rhombohedral SrNbZr2N4 (R-3m), (0001) surface plane; ML-DFT-r2SCAN; workfunction 3.16 eV
zircon-structured ZrSiO4 (101)–CuPd (110) interface; ML-r²SCAN+rVV10 (remark: this method failed a lab check); interface separation energy 1.29 J m⁻²
AlGaN2 (0001)/Zr5Pb3 interface; ML-DFT-r2SCAN; specific interface energy γ_i 0.65 J m⁻²
tetragonal Ag2TiF6 (P4_2/mnm), (1 0 0) surface plane; ML-DFT-r2SCAN; surface energy per unit area 0.27 J m⁻²